## tetragonal LiAg3Br8Cl4 [P4322]
ML-r2SCAN+rVV10 results
predicted band gap: 0.5 eV

## tetragonal Mg2HfGeO6 [P4/mmm]
ML-r2SCAN meta-GGA results
bulk modulus: 193 GPa

## triclinic AcB3O6(101) surface [P-1]
ML-r2SCAN+rVV10 results
ionization energy: 6.9 eV

## orthorhombic palladium silver sulfide Pd3AgS(010) surface [Pma2]
an ML model of the study of adsorption in HSE06 (starting from r2SCAN's structures) results
adsorption energy of H by HSE06: -0.5 eV

## monoclinic scandium tungsten molybdenum carbide Sc2WMoC3 [Cm]
ML-r2SCAN meta-GGA results
mean linear thermal expansion at 300 K: 6 ppm/K

## amorphous Se74Sc26 oxide
ML-r2SCAN meta-GGA results
remark: a learned potential made the glass
formation energy: -1.9 eV/atom

## orthorhombic radium carbonate [Pnma]
ML-HSE06 hybrid DFT results
electronic permittivity: 2.6

## cubic zirconium niobium nitride Zr7NbN8 [Fm-3m]
ML-r2SCAN meta-GGA results
mean linear thermal expansion at 300 K: 7 ppm/K

## Tl(0001) on Y2SiO5(001) (X2 oxyorthosilicate structure)
ML-r2SCAN+rVV10 with HSE06 band edges results
electron barrier: 3.0 eV

## tetragonal ordered Mn3Al0.5In0.5Ir [I4/mmm]
ML-r2SCAN meta-GGA results
plasma frequency: 2.4 eV

## Pnma YF3(010) on R-3m CaCN2(01-12)
ML-r2SCAN+rVV10 with HSE06 band edges results
valence offset (film less substrate): -4.8 eV

## amorphous Sb15As18Si67
ML-r2SCAN with HSE06's shift results
remark: a learned potential made the glass; this method failed a lab check
predicted Tauc gap: 1.0 eV